Estimated by a model fitted to DFT

Within ML-HSE06, a Ba_Hf substitution paired with a Lu atom occupying a Hf site in HfO2 (Pca21) (remark: shallow levels aren't counted) is found to have a ε(0/-1) − E_V of 0.91 eV.
Mo substituting for Ge in the first coordination shell of a single Al atom replacing Ge in alpha-quartz GeO2 (P3121) was studied in ML-estimated HSE06 (remark: shallow levels aren't counted), where its energy of the +2/+1 transition above the valence band top equals 0.14 eV.
A complex of interstitial manganese and interstitial manganese in zinc-blende SiGe (an ordered alloy) was studied in surrogate HSE06 (remark: shallow levels aren't counted), where its ε(+2/+1) above the valence band maximum equals 0.58 eV.
Ag on C's site next to B on Si's site in 4H-SiC was studied in surrogate HSE06 (remark: shallow levels aren't counted), where its -2/-3 level, VBM-referenced equals 2.86 eV.